# Properties predicted by machine learning for known or invented materials (not calculations)

Q: What does ML-r2SCAN+rVV10 give for Na3NpO4(OH)2·6H2O (space group C2/c)?
A: The shear modulus μ is 13.8 GPa.

Q: What does ML-DFT (r2SCAN) give for Ca3(CO3)2 (space group P-1)?
A: The predicted band gap is 4.70 eV.

Task: estimate the ML-r2SCAN+rVV10 with HSE06 band edges result for P-3m1 Co2AlSi2(11-20) on P63mc AlN(0001)A (remark: this method failed a lab check).
Answer: barrier height ΦBn 2.63 eV

Q: What does ML-DFT (r2SCAN) give for a neutral Mg vacancy in intermetallic WMg (space group Pmma) (magnesium chemical potential at its upper limit)?
A: The formation energy is 1.46 eV.

Task: estimate the ML-r2SCAN with HSE06 band edges result for a Ga interstitial in GaSb (gallium antimonide) (space group P63mc) (growth conditions giving the lowest defect formation energy) (remark: further charges may be stable).
Answer: midgap formation energy 1.55 eV

Q: What does ML-DFT (r2SCAN) give for BaZr(PO4)2(101) (space group C2/m) (from the bulk band edges)?
A: The valence band maximum below the vacuum level is 7.77 eV.

Task: estimate the ML-DFT (r2SCAN) result for intermetallic Ti3VNi2(001) (space group P4/mmm).
Answer: surface energy per unit area 2.09 J/m²

Q: What does ML-DFT (r2SCAN) give for amorphous Fe-B-Ga (20 at.% B and 8 at.% Ga, balance Fe) (remark: a learned potential made the glass)?
A: The formation energy E_f is 0.01 eV/atom.